Machine-learning estimates, not calculations

| Crystal | Theory | Remark | Work of separation [J m⁻²] |
|---|---|---|---|
| Pm-3m PrMg(110) on I4/mcm Pt3Ge(112) | ML-r²SCAN+rVV10 | - | 3.9 |
| Cu3Au(111) on C-ended Ti3AlC(111) (antiperovskite structure) | ML-r²SCAN+rVV10 | this method has passed no lab check, and failed one on pairs that react | 3 |
| film of MgAu(100) on Ta(111) | ML-r²SCAN+rVV10 | - | 3.5 |
| Pm-3m MgPd(110) on I41/amd CaCrO4(100) | ML-r²SCAN+rVV10 | this method failed a lab check: work of separation | 1.2 |
| film of Cr₃C₂(001) on NaMgF₃(101) | ML-r²SCAN+rVV10 | this method failed a lab check: work of separation | 1 |
| film of LaPb₃(100) on MoN(101̄0) | ML-r²SCAN+rVV10 | - | 1.9 |
| film of TiAlN₂(001) [rock salt (100)] on Pt₃Te₄(0001) | ML-r²SCAN+rVV10 | - | 1.4 |
| Fd-3m YIr2(110) on Fm-3m Cu(110) | ML-r²SCAN+rVV10 | - | 3.7 |
| film of Zn(0001) on Hf(101̄0) | ML-r²SCAN+rVV10 | - | 2.9 |
| film of YCu₅(101̄0) on monoclinic MoO₂(101̄) | ML-r²SCAN+rVV10 | - | 2.7 |
| Pmmm KAuO2(010) on P63/mmc AgAlO2(10-10) | ML-r²SCAN+rVV10 | - | 0.4 |
| film of ZrGe(010) on Hf₃Te₂(001) | ML-r²SCAN+rVV10 | - | 0.9 |
| film of Nb₃S₄(101̄0) on ScTaO₄(010) | ML-r²SCAN+rVV10 | this method failed a lab check: work of separation | 1.1 |
| film of RuO₂(101) on Ni₂In₃(101̄0) | ML-r²SCAN+rVV10 | - | 2 |
| Fm-3m Co(111) on Pa-3 RuTe2(111) | ML-r²SCAN+rVV10 | this method failed a lab check: work of separation | 2.1 |
| film of CaAg(111) on Ba₃P₄(100) | ML-r²SCAN+rVV10 | this method failed a lab check: work of separation | 1.2 |
| P4/mmm TaRu(110) on F-43m InP(110) | ML-r²SCAN+rVV10 | this method failed a lab check: work of separation | 2.8 |
| W(110) on GeO2(101) (rutile structure) | ML-r²SCAN+rVV10 | this method failed a lab check: a work of adhesion's change between two substrates | 3.2 |
| Cmcm CaAg(010) on Pm-3m PaIr3(100) | ML-r²SCAN+rVV10 | - | 2.9 |
| R-3c LaAlO3(11-20) on Cmce BaSiN2(010) | ML-r²SCAN+rVV10 | - | 0.7 |
| film of PtGe₂(101) on NiB(010) | ML-r²SCAN+rVV10 | - | 2.2 |
| film of bcc W(110) on BAs(111)B | ML-r²SCAN+rVV10 | this method failed a lab check: work of separation | 3.2 |
| film of K₃P(0001) on IrF₃(0001) | ML-r²SCAN+rVV10 | - | 2.1 |
| P4/mbm Mo3B2(201) on F-43m CdS(100) | ML-r²SCAN+rVV10 | this method failed a lab check: work of separation | 2.3 |